Surrogate-model predictions

Calculations on N migration by the interstitial mechanism in ZnO (P63mc) (wurtzite, charge 0) with ML-predicted DFT (r2SCAN) yield a migration barrier of 1.68 eV.

Calculations on Sn on C's site next to interstitial Li in C (Fd-3m) with ML-hybrid DFT (HSE06) yield a binding energy (isolated defects minus complex) for (Sn$_{C}$–Li$_{i}$)$^{•}$ from Sn$_{C}^{×}$ + Li$_{i}^{•}$ of 0.67 eV.

With ML-hybrid DFT (HSE06), we obtain for substitutional carbon on the oxygen site next to vanadium in an interstitial position in sinoite (Si$_{2}$N$_{2}$O) (remark: shallow levels aren't counted) a trap level E$_{t}$ − E$_{v}$ (2+/+) of 1.45 eV.

Calculations on an oxygen vacancy next to manganese in an interstitial position (V$_{O}$–Mn$_{i}$) in hafnium oxide HfO$_{2}$ (Pca2$_{1}$) with estimated hybrid DFT (HSE06) yield a binding energy (isolated defects minus complex) for Fermi level at the conduction band minimum of 0.71 eV.

Calculations on cadmium diffusing interstitially in α-quartz SiO$_{2}$ (P3$_{2}$21) (neutral) with ML-estimated DFT (r2SCAN) yield a migration barrier of 0.09 eV.

With estimated hybrid DFT (HSE06), we obtain for substitutional sodium on the gallium site next to substitutional phosphorus on the arsenic site (Na$_{Ga}$–P$_{As}$) in CuAu-I ordered In$_{0.5}$Ga$_{0.5}$As (P$\bar{4}$m2) (chemically ordered alloy) (remark: shallow levels aren't counted) a trap level E$_{t}$ − E$_{v}$ (−/2−) of 0.33 eV.

Calculations on substitutional lutetium on the gallium site next to substitutional strontium on the gallium site (Lu$_{Ga}$–Sr$_{Ga}$) in gallium nitride GaN with surrogate hybrid DFT (HSE06) (remark: shallow levels aren't counted) yield a trap level E$_{t}$ − E$_{v}$ (+/0) of 0.3 eV.

Calculations on silver diffusing interstitially in zinc telluride ZnTe (+2 charge state) with surrogate DFT (r2SCAN) yield a migration barrier of 0.42 eV.

Calculations on vacancy-mediated fluorine diffusion on the titanium sublattice in C54 TiSi$_{2}$ (Fddd) with estimated DFT (r2SCAN) yield a migration barrier of 3.26 eV.

Calculations on substitutional beryllium on the indium site next to substitutional germanium on the indium site (Be$_{In}$–Ge$_{In}$) in bixbyite In$_{2}$O$_{3}$ with ML-predicted hybrid DFT (HSE06) yield a binding energy (isolated defects minus complex) for (Be$_{In}$–Ge$_{In}$)$^{•}$ from Be$_{In}^{×}$ + Ge$_{In}^{•}$ of 0.25 eV.

Calculations on substitutional carbon on the oxygen site next to substitutional hafnium on the germanium site (C$_{O}$–Hf$_{Ge}$) in hexagonal GeO$_{2}$ with ML-hybrid DFT (HSE06) (remark: shallow levels aren't counted) yield an acceptor ionization energy (0/−) of 3.83 eV.

With estimated hybrid DFT (HSE06), we obtain for substitutional niobium on the gallium site next to substitutional tin on the zinc site (Nb$_{Ga}$–Sn$_{Zn}$) in indium gallium zinc oxide InGaZnO$_{4}$ (P2/m) (chemically ordered alloy) a binding energy (isolated defects minus complex) for (Nb$_{Ga}$–Sn$_{Zn}$)$^{•••}$ from Nb$_{Ga}^{••}$ + Sn$_{Zn}^{•}$ of -0.63 eV.

With estimated hybrid DFT (HSE06), we obtain for substitutional sulfur on the oxygen site next to substitutional strontium on the tin site (S$_{O}$–Sr$_{Sn}$) in rutile SnO$_{2}$ a binding energy (isolated defects minus complex) for (S$_{O}$–Sr$_{Sn}$)$^{••}$ from S$_{O}^{••}$ + Sr$_{Sn}^{×}$ of 3.78 eV.

With estimated hybrid DFT (HSE06), we obtain for Sn migration by the vacancy mechanism in SiC (P63mc) (4H, on Si's site, paired with a vacancy of Si, charge -1) a migration barrier of 4.01 eV.

With ML-predicted hybrid DFT (HSE06), we obtain for substitutional lithium on the copper site next to nickel in an interstitial position (Li$_{Cu}$–Ni$_{i}$) in cuprite Cu$_{2}$O (remark: shallow levels aren't counted) a trap level E$_{t}$ − E$_{v}$ (+/0) of 0.93 eV.

With ML-hybrid DFT (HSE06), we obtain for substitutional silver on the silicon site next to substitutional rhenium on the silicon site (Ag$_{Si}$–Re$_{Si}$) in zircon-type HfSiO$_{4}$ (remark: shallow levels aren't counted) a trap level E$_{t}$ − E$_{v}$ (2−/3−) of 5.22 eV.